To the reader: each result here is what a machine-learned model estimates the named functional would give, not a calculation or measurement. Some random noise has been added.

The ML-predicted r²SCAN functional places the dopant segregation energy (best interface site relative to the semiconductor interior, negative if the interface is preferred) for oxygen at an interstitial site in the interfacial region of Pb (fcc)/Si (111) (remark: an idealized interface) at about -0.12 eV.
ML-predicted r²SCAN predicts the segregation energy per dopant atom for an extra hafnium atom between lattice sites at the Y₅Sn₃/Si (100) interface (remark: an idealized interface) to be -2.1 eV.
What does ML-predicted r²SCAN give for the minimum segregation energy (interface minus semiconductor interior, at the most favourable site) of oxygen at an interstitial site at the interface that SiGe (100) forms with VSi₂ (remark: an idealized interface)? -1.1 eV.
Note on an interstitial iron atom at the Si (110) face beneath a layer of TaV₂ (remark: an idealized interface): segregation energy (negative when the best interface site is more stable than a site inside the semiconductor) with ML-predicted r²SCAN is -2.61 eV.
With the ML-predicted HSE functional, the binding energy (positive if they attract) (between neutral defects) for the vanadium interstitial adjacent to substitutional P on the O site in C-type yttrium sesquioxide works out to 4.5 eV.
Turning to a film of Ni (001) on Y₂SiO₅ (1̄11) with zirconium at 2.6 atoms per nm² at the interface (remark: not checked against measurements), the ML-predicted r²SCAN work of separation after relaxation amounts to about 1.89 J m-2.
For an interface holding 6.3 carbon atoms per square nanometre between TiN (001) and α-cristobalite-structured SiO₂ (001) (remark: this method failed a lab check: a work of adhesion's change between two substrates), ML-predicted r2SCAN+rVV10 gives the film-substrate work of separation (including relaxation, with the impurity remaining on the surface where it is more stable) as 0.8 J m-2.
Q: What is the ML-predicted r²SCAN dopant segregation energy (best interface site relative to the semiconductor interior, negative if the interface is preferred) for Nb₃Ge on Si (100) with germanium at a site normally held by Si at the interface (remark: an idealized interface)? A: about 0.2 eV.
The pairing energy (neutral defects, energy cost of separating the pair) that ML-predicted HSE assigns to the Pd_i–Pt_i center in monoclinic zirconium(IV) oxide (P21/c) is 0.3 eV.
Result for Nb on Al's site next to Y on La's site in rhombohedral LaAlO3 (R-3c), ML-predicted HSE level, binding energy of the complex (energy cost of separating the pair) for neutral defects: about 0.7 eV.
For the E_bind (neutral pair from neutral constituents, isolated defects minus complex) for aluminum-site iron neighboring aluminum-site hafnium in alpha-Al₂O₃, the ML-predicted HSE value is 1.83 eV.
For an extra platinum atom between lattice sites at an interface site in the NbN (rock salt)/Si (100) stack (remark: an idealized interface), the ML-predicted r²SCAN minimum segregation energy (interface minus semiconductor interior, at the most favourable site) is -1.6 eV.
The ML-predicted HSE number for the binding energy (positive if they attract) (between neutral defects) of an Al–S defect pair (Al<sub>i</sub>–S<sub>N</sub>) in β-silicon nitride (No. 176) is about 0.7 eV.
Q: What is the ML-predicted r²SCAN segregation energy (dopant energy at the best interface site minus that inside the semiconductor) for indium occupying one Si site where Ti₃Rh₅ (relaxed from COD 1523696) meets SiGe (110) (remark: an idealized interface)? A: about -1.10 eV.
